# Values estimated by a neural network for real and hypothetical materials (not simulated directly)

When the β-Al0.25In0.25Ga1.5O3/β-Al1.5In0.25Ga0.25O3 heterojunction (substrate: β-In0.25Ga1.75O3(−201)) is calculated with an ML model of a dielectric-dependent hybrid+SOC (remark: this method failed a lab check), the valence band offset of β-Al0.25In0.25Ga1.5O3 with respect to β-Al1.5In0.25Ga0.25O3 is 0.30 eV.